| Compound | Space group | Functional | Elastic constant (C11) [GPa] |
|---|---|---|---|
| Ca2NbWO6 | P-31m | ML-r²SCAN+U | 283 |